Estimates from a network trained on simulations (not simulated directly):

When Bi and Mg on each other's sites in Y6Mg5Bi [Immm] (charge: 0) is calculated with ML-r2SCAN meta-GGA, the E_f (close antisite pair) is 0.6 eV.
We ran ML-DFT (PBEsol) on Ca2Be4O7 [P63mc] and found that its elastic shear modulus is 66 GPa.
We ran ML-r2SCAN meta-GGA on Y6AgAl3 [P21/m] and found that its predicted energy gap is 0.0 eV.
When ZrGe glass (atomic ratio Zr:Ge = 25:75) is calculated with ML-r2SCAN meta-GGA (remark: a learned potential made the glass), the mass density (ρ) is 6.2 g/cm^3.
When ScNbFe3Ge [P63mc] is calculated with ML-r2SCAN meta-GGA, the plasma frequency is 1.9 eV.
We ran ML-r2SCAN+rVV10 on a single tin impurity atom in Sb [R-3m] and found that its solution enthalpy referenced to the pure solute element is 0.1 eV.
When a substitutional Cd impurity at the Ag site in AgZnInSe3 [Cm] is calculated with ML-r2SCAN+rVV10 with HSE06 band edges (remark: further charges may be stable), the charge-state transition level (+1/0) referenced to the VBM is 0.9 eV.
When Sr3Ga2Ge2 [Immm] is calculated with ML-r2SCAN meta-GGA, the elastic shear modulus is 34 GPa.